Estimates from a network trained on simulations for materials that may not exist

Calculations on the interface between Mo(110) and BN(0001) (layered boron nitride structure) with ML-r2SCAN+rVV10 (remark: this method failed a lab check) yield a work of separation of 0.8 J/m².
With ML-r2SCAN with HSE06 band edges, we obtain for the point defect Ni_Be in Ag2BeSe4Si [I-4] (remark: further charges may be stable) a transition level above valence band (0/-1) of 1.7 eV.
With ML-r²SCAN, we obtain for Ca3PdAg8 [P21] a shear modulus of 23 GPa.
Calculations on Sc4CrCd2In8Ir [C2/m] with ML-r²SCAN yield a formation energy of -0.4 eV/atom.